1. largely disordered LaZr gate electrode on a-ZrO2: ML-r²SCAN (remark: a learned potential made the glass) unrelaxed W_sep 4.20 J/m²
2. Ta3Zr gate electrode on a-ZrO2, interfacial oxygen 4.5 nm⁻²: ML-r²SCAN (remark: a learned potential made the glass) unrelaxed W_sep 3.56 J/m²
3. crystalline W3FeC4 gate electrode on a-Al2O3: ML-r²SCAN (remark: a learned potential made the glass) unrelaxed W_sep 1.07 J/m²
4. Pt3Ca gate electrode on a-Al2O3: ML-r²SCAN (remark: a learned potential made the glass) unrelaxed W_sep 1.74 J/m²
5. AuTi gate electrode on a-Al2O3: ML-r²SCAN (remark: a learned potential made the glass) unrelaxed W_sep 1.98 J/m²
6. Lu3Mo gate electrode on a-HfO2: ML-r²SCAN (remark: a learned potential made the glass) unrelaxed W_sep 3.79 J/m²
7. La3Hf on amorphous ZrO2: ML-r²SCAN (remark: a learned potential made the glass) unrelaxed W_sep 3.84 J/m²
8. YCo gate electrode on a-HfSiO4: ML-r²SCAN (remark: a learned potential made the glass) unrelaxed W_sep 2.28 J/m²
9. Pt3Bi gate electrode on a-HfO2: ML-r²SCAN (remark: a learned potential made the glass) unrelaxed W_sep 0.58 J/m²
10. V3Ru on amorphous Al2O3: ML-r²SCAN (remark: a learned potential made the glass) unrelaxed W_sep 2.69 J/m²
11. CoPd gate electrode on a-HfO2: ML-r²SCAN (remark: a learned potential made the glass) unrelaxed W_sep 1.40 J/m²
12. Bi on amorphous SiO2: ML-r²SCAN (remark: a learned potential made the glass) unrelaxed W_sep 0.04 J/m²